A fitted model's guesses for materials that may not exist (not calculations).

compound  symmetry  theory  result
NaPd2Te3  R3m  ML-DFT-r2SCAN  colour parameter L* 78.5
KMgH3 (100)/Ru (10-10), coincidence cell 3  -  ML-r2SCAN+rVV10  shortest interatomic distance across the interface 1.69 angstrom
SmAuTl  P63/mmc  ML-DFT-r2SCAN  ν 0.320
NiLiAsO4  Imma  ML-r2SCAN+U  predicted direct band gap deformation potential ∂Eg,dir/∂ln V -2.36 eV